- ScBeSi (P4/nmm), (102) surface: ML-DFT-r2SCAN adsorption energy of C by r2SCAN 2.1 eV
- cadmium sulphide (F-43m), point defect V_Cd, optimal growth conditions for forming the defect: ML-r2SCAN with HSE06 band edges (remark: further charges may be stable) formation energy with Fermi level in mid gap 2.2 eV
- KNi2CoO6 (I-42m): ML-r2SCAN+U hole mass 4 m_e
- CuH13C11N3O8 (P21): ML-DFT-HSE06 electronic permittivity 2.7
- Ba3S6ScY (R-3c), (01-18) surface: ML-r2SCAN+rVV10 surface energy 0.8 J/m²
- Cr2Si2O8(OH)2·H2O (P-1), (010) surface: ML-r2SCAN+U+rVV10 surface energy 0.4 J/m²
- a-Ca0.7Si0.3O1.3 on monolayer WS2: ML-r2SCAN with hybrid band edges (remark: a learned potential made the glass; this method failed a lab check) electron barrier 3.2 eV
- InP(001) with a TiB2 overlayer: ML-r2SCAN with HSE06 band edges (remark: this method failed a lab check) electron barrier 0.3 eV
- Pd2SrZn (R-3m), (0001) surface: ML-DFT-r2SCAN adsorption energy of N by r2SCAN 0.5 eV
- GeO4Te (C2/c): ML-PBE0 predicted band gap 5.3 eV
- Co8ScZr3 (R3m): ML-DFT-r2SCAN bulk modulus 159 GPa
- PdCaSi2 (Pnma): ML-DFT-r2SCAN shear modulus 53 GPa